At the ML-r2SCAN+rVV10 level, SrIn₂Ga₄Se₁₁ (space group Pm3̄m, cubic) (remark: without LO-TO splitting) shows a highest optical phonon frequency at Γ of 278 cm-1.
At the ML-r2SCANh level, Zn₄As₂O₉ (space group P1, triclinic) (remark: without LO-TO splitting) shows a highest optical phonon frequency at Γ of 891 cm-1.
According to ML-r2SCAN+U, Zr₁₁VO₂₄ (space group Pmm2, orthorhombic) (remark: without LO-TO splitting) has a highest optical phonon frequency at Γ of 768 cm-1.
According to ML-r2SCAN, SrBW₂O₈ (space group P1̄, triclinic) (remark: without LO-TO splitting) has a highest optical phonon frequency at Γ of 1104 cm-1.
At the ML-r2SCAN level, Na₆ZrO₈ (space group Fm3̄m, cubic) (remark: without LO-TO splitting) shows a highest optical phonon frequency at Γ of 797 cm-1.
According to ML-r2SCAN, Eu₂LaTaS₆ (space group P2₁/c, monoclinic) (remark: without LO-TO splitting) has a highest optical phonon frequency at Γ of 374 cm-1.
At the ML-PBEsol+U level, Lu₃ScO₆ (space group Ia3̄, cubic) (remark: without LO-TO splitting) shows a highest optical phonon frequency at Γ of 614 cm-1.
According to ML-r2SCAN+rVV10, Sb₈Ru₃Pt₆Rh₃ (space group I4̄3d, cubic) (remark: without LO-TO splitting) has a highest optical phonon frequency at Γ of 235 cm-1.
According to ML-r2SCAN, Al₂MoO₆ (space group P2/c, monoclinic) (remark: without LO-TO splitting) has a highest optical phonon frequency at Γ of 913 cm-1.
At the ML-PBEsol+U level, TlBi₂ScO₆ (space group R3, rhombohedral) (remark: without LO-TO splitting) shows a highest optical phonon frequency at Γ of 607 cm-1.
According to ML-r2SCAN, Ca₅CdS₆ (space group C2/m, monoclinic) (remark: without LO-TO splitting) has a highest optical phonon frequency at Γ of 289 cm-1.
According to ML-r2SCAN+rVV10, Sr₂GaGeN (space group P2₁/m, monoclinic) (remark: without LO-TO splitting) has a highest optical phonon frequency at Γ of 629 cm-1.